Properties predicted by machine learning for known or invented materials

a-Be$_{0.7}$Hf$_{0.3}$O$_{1.3}$/GaN insulator-semiconductor interface by ML-r2SCAN with hybrid band edges (remark: a learned potential made the glass; this method failed a lab check) -> electron barrier 2.5 eV